Cs2Er6NbCuS13 in C2/c, v_S, in the growth that favours it most | ML-r2SCAN+rVV10 with HSE06 band edges (remark: further charges may be stable) | formation energy ΔE_f with the Fermi level at the center of the bandgap 2.10 eV
ordered Mg0.5Hg0.5Se in P-4m2, Li_Hg, in the growth that favours it most | ML-r2SCAN+rVV10 with HSE06 band edges (remark: further charges may be stable) | formation energy ΔE_f with the Fermi level at the center of the bandgap 0.37 eV
NaCaAlF6 in P-31c, F_Al, in the growth that favours it most | ML-r2SCAN+rVV10 with HSE06 band edges (remark: further charges may be stable) | formation energy ΔE_f with the Fermi level at the center of the bandgap 2.53 eV
HgCaTe2 in P-4m2, v_Hg, in the growth that favours it most | ML-r2SCAN+rVV10 with HSE06 band edges (remark: further charges may be stable) | formation energy ΔE_f with the Fermi level at the center of the bandgap 1.49 eV